A machine-learned model estimated all of the following values to approximate the stated functional; they are not calculations or measurements. Some random noise has been added.

Method: ML-predicted HSE06 hybrid DFT; property: binding energy (positive if they attract) (between neutral defects); structure: Ga on Si's site next to interstitial Au in zinc-blende SiGe (F-43m, an ordered alloy); value: about 0.8 eV.
Applied to a single Se3V defect in silicon with a single zirconium interstitial attached, ML-predicted HSE06 hybrid DFT gives the incremental binding energy (separate cluster and interstitial minus the combined complex, all neutral) as 2.6 eV.
What does ML-predicted HSE06 hybrid DFT give for the E$_{b}$ (energy released on pairing) for neutral defects of a complex of substitutional Sb and a Zr interstitial defect in diamond-cubic germanium (#227)? about 0.6 eV.
Next is the lithium–platinum complex (Li<sub>i</sub>–Pt<sub>Si</sub>) in zinc-blende SiGe (chemically ordered alloy), where ML-predicted HSE06 hybrid DFT puts the pairing energy (neutral defects, positive = bound) at about 1.6 eV.
As for one nickel atom in an interstitial position at the interface of ScCu (relaxed from COD 1523972) on Si (001) (remark: an idealized interface), the minimum segregation energy (interface minus semiconductor interior, at the most favourable site) with ML-predicted r2SCAN meta-GGA comes out at -1.2 eV.
For a system consisting of interstitial Mn next to interstitial vanadium in zinc-blende SiGe (F-43m, an ordered alloy), the ML-predicted HSE06 hybrid DFT binding energy (positive if they attract) (between neutral defects) is 1.4 eV.
For a system consisting of vanadium at an interstitial site at the junction of ZrAs (relaxed from COD 9008970) and Si (111) (remark: an idealized interface), the ML-predicted r2SCAN meta-GGA segregation energy per atom (most stable interface position minus a position inside the semiconductor) is -0.8 eV.
For the Ru_i defect at the junction of Os (hcp) and Si (111) (remark: an idealized interface), ML-predicted r2SCAN meta-GGA gives the solute segregation energy (energy with the dopant at its preferred interface site less that with it in the semiconductor) as -1.93 eV.
[ML-predicted r2SCAN meta-GGA] The segregation energy per atom (most stable interface position minus a position inside the semiconductor) for interstitial manganese sitting between the Pd film and the Si (110) surface (remark: an idealized interface) is about -1.94 eV.
The ML-predicted r2SCAN+rVV10 value of the separation energy per unit area (after relaxation, impurity kept on the side that minimizes the energy) for an overlayer of Cu₃Au (111) on tetragonal zirconia-structured ZrO₂ (101) with a sheet density of 8.1e14 chlorine atoms per cm² at the buried interface (remark: this method failed a lab check: a work of adhesion's change between two substrates) is 0.48 J m⁻².
